Neural-network predictions for real and hypothetical materials:

ML-GGA-PBEsol run on Zr4IrPt (P4/mcc) finished: bulk modulus B_0 = 151 GPa